Properties predicted by machine learning for materials that may not exist (not first-principles results):

When InGeBi4Sb5Se2 in #65 is calculated with ML-r²SCAN+rVV10, the G-modulus is 21.2 GPa.
We ran ML-r²SCAN on amorphous Si67P21B12 (remark: a learned potential made the glass) and found that its formation energy per atom (E_form) is 0.13 eV atom⁻¹.